Learned estimates of DFT results

crystal & space group & method & result \\
\hline
Te(101̄0)/SiO₂(001) [P4₁2₁2] junction & - & ML-r2SCAN+rVV10 with HSE06 band edges & valence band offset of Te with respect to SiO₂ 4.12 eV \\
CrAu₁₄Zn & Amm2 & ML-r2SCAN & K0 146 GPa \\